Sr$_2$CdO$_3$ in I4/mmm, no. 139, (001) surface; ML-r2SCAN+rVV10; VBM depth below vacuum 3.72 eV
ordered InTe$_{0.5}$Se$_{0.5}$ in R3m, no. 160, In/Se site exchange, charge: 0; ML-r2SCAN+rVV10; ΔE for site exchange of a nearby atom pair 2.50 eV
CoAu2Te5 in C2/m, (80-1) surface; an ML model of the study of adsorption in HSE06+D4 (starting from r2SCAN's structures); H* adsorption energy ΔE$_{ads}$ (hybrid DFT, HSE06+D4) 0.05 eV
Sr$_5$Ta$_2$Rh$_2$O$_{16}$ in Cmc2$_1$, no. 36; ML-r2SCAN meta-GGA; static dielectric constant κ 40.8
C dissolved in Co (hcp) at 800 K; ML-r2SCAN meta-GGA; Gibbs free energy of grain boundary segregation -0.54 eV
Pnma SrSnO3(010) on P4/nmm LaOF(001); ML-r2SCAN+rVV10 (remark: this method failed a lab check); work of separation W$_{sep}$ 2.00 J/m^2
LiSrScF$_6$ in P4$_2$nm, no. 102; ML-HSE06 hybrid DFT; estimated band gap 9.28 eV
CdIr2Se4 in C2/m, Cd on Ir's site, in the growth that favours it most; ML-r2SCAN with HSE06 band edges (remark: further charges may be stable); E$_{form}$ (E$_F$ at midgap) 0.82 eV
SrMg$_3$S$_4$ in I-42m, no. 121; ML-HSE06 hybrid DFT; estimated band gap 3.92 eV
cobalt monophosphide in Pnma, no. 62, (210) surface; ML-RPBE; RPBE ΔE$_{ads}$(*S) -0.36 eV
1L HfSe$_2$ on an IrTe$_2$ electrode; ML-r2SCAN+rVV10 with HSE06 band edges (remark: this method failed a lab check); Schottky barrier to the conduction band 0.30 eV
CaZr$_2$IrO$_8$ in Cmmm, no. 65; ML-r2SCAN meta-GGA; hole effective mass 2.44 m0
ordered InSe$_{1.5}$S$_{0.5}$ in P1, no. 1; ML-r2SCAN and r2SCAN+rVV10; electronic dielectric constant 8.2
NaBaSnTaO$_6$ in P4$_2$/mmc, no. 131, (112) surface; ML-r2SCAN meta-GGA; γ$_{surf}$ 1.42 J/m^2
SrTi$_{0.75}$Sn$_{0.25}$O$_3$/LaScO$_3$ heterojunction on a (001) LaScO$_3$ substrate; an ML model of a dielectric-dependent hybrid + SOC (remark: this method failed a lab check); VBM of SrSn$_{0.25}$Ti$_{0.75}$O$_3$ relative to LaScO$_3$ 0.18 eV
monolayer BiOI on Au(111); ML-r2SCAN+rVV10; work per unit area to rigidly separate the interface 0.43 J/m^2
MgAgHg in I4mm, no. 107, Ag/Hg site exchange, charge: 0; ML-r2SCAN meta-GGA; ΔE for site exchange of a nearby atom pair 0.08 eV
Cu$_2$GeSeS$_2$ in Cmc2$_1$, no. 36, F replacing Se; ML-r2SCAN+rVV10 with HSE06 band edges (remark: further charges may be stable); (1+/0) defect level above the top of the valence band 0.49 eV
Fe$_3$Si/Si(100) interface, with Li segregation; ML-r2SCAN meta-GGA; interface energy per unit area 1.86 J/m^2
LaZnAsO in P4/nmm, Zr on La's site; ML-HSE06 hybrid DFT (remark: further charges may be stable); (0/1−) defect level above the top of the valence band 1.35 eV
Sr$_4$GeO$_6$ in R-3c, no. 167, (01-18) surface, from the bulk band edges; ML-r2SCAN meta-GGA; VBM depth below vacuum 3.41 eV
CsSc$_2$F$_7$ in Cmmm, no. 65; ML-HSE06 hybrid DFT; estimated band gap 8.09 eV
Ca$_2$PtAu in Amm2, no. 38, neutral vacant Pt site, Pt-rich; ML-r2SCAN meta-GGA; E$_f$ 1.52 eV
MnGaO in Cmcm, no. 63, (001) surface; ML-r2SCAN meta-GGA; workfunction 4.19 eV
Au(111)/rutile-structured GeO$_2$(101) interface; ML-r2SCAN+rVV10 with HSE06 band edges; Schottky barrier to the conduction band 0.58 eV
melt-quenched amorphous Si$_{0.09}$As$_{0.38}$Se$_{0.1}$S$_{0.43}$; ML-r2SCAN+D3 (remark: a learned potential made the glass); ΔE$_f$ -0.18 eV per atom
Nb$_3$Pt/AlGaN$_2$(0001) interface; ML-r2SCAN with HSE06 band edges (remark: this method failed a lab check); Schottky barrier to the conduction band 1.11 eV
aluminum, dilute solid solution of ruthenium; ML-r2SCAN meta-GGA; enthalpy of dissolution of the solute from its elemental form -1.84 eV
palladium monocarbide in P6$_3$mc, no. 186, Be replacing C; an ML model of the study of a defect (r2SCAN+rVV10, against HSE06's band edges) (remark: further charges may be stable); defect formation energy (DFE) with E$_F$ at the center of the band gap, under defect-favoring growth conditions 1.16 eV
a-Fe$_{0.66}$Y$_{0.23}$Si$_{0.11}$; ML-r2SCAN meta-GGA (remark: a learned potential made the glass); energy of formation -0.02 eV per atom
Ti$_2$RhIrAs$_2$ in Pm, no. 6, N replacing As; ML-r2SCAN with HSE06 band edges (remark: further charges may be stable); (0/1−) defect level above the top of the valence band 0.71 eV
AuI$_2$ in C2/m, no. 12, (001) surface; ML-RPBE; E$_{ads}$ of OOH (RPBE) 4.80 eV